Properties predicted by machine learning for known or invented materials (not simulated directly):

| formula | functional | remark | Φ_Bn [eV] |
|---|---|---|---|
| IrGa on α-Ga2O3(0001) | ML-r2SCAN with HSE06 band edges | this method failed a lab check | 1.04 |